These calculated values have been blurred a little, so none is exact.

Approximate r2SCAN+rVV10 with HSE06 band edges conduction band lineup (AlAs measured from BAs) for cubic BAs(110) covered by cubic AlAs(110): about 0.1 eV.
Approximate r2SCAN+rVV10 with HSE06 band edges puts the conduction band lineup (Pb2ZrTiO6 measured from TmOI) for tetragonal TmOI(001) covered by tetragonal Pb2ZrTiO6(100) [perovskite (110)] (remark: 4f levels left out) at -0.15 eV.
Approximate r2SCAN+rVV10 with HSE06 band edges puts the conduction band lineup (ZnAs measured from LaGaO3) for orthorhombic LaGaO3(100) covered by orthorhombic ZnAs(010) at about -0.49 eV.
Approximate r2SCAN+rVV10 with HSE06 band edges | Pm-3m SrTiO3(100) on P42/nmc ZrO2(001) | conduction band lineup (SrTiO3 measured from ZrO2) | about -1.00 eV
With exchange and correlation described by approximate r2SCAN+rVV10 with HSE06 band edges, the conduction band lineup (MgGeP2 measured from ZnS) for cubic ZnS(110) covered by chalcopyrite MgGeP2(100) is about -0.1 eV.
Going by approximate r2SCAN+rVV10 with HSE06 band edges, the conduction band lineup (PbF4 measured from BaBr2) for orthorhombic BaBr2(100) covered by tetragonal PbF4(001) should be -4.89 eV.
For a system consisting of cubic SrTiO3(110) covered by tetragonal SnO2(110), the approximate r2SCAN+rVV10 with HSE06 band edges conduction band lineup (SnO2 measured from SrTiO3) is -1.2 eV.
The approximate r2SCAN+rVV10 with HSE06 band edges conduction band lineup (ZrMo2O8 measured from Si3N4) for trigonal Si3N4(10-10) covered by β-ZrMo2O8(001) is -4.4 eV.
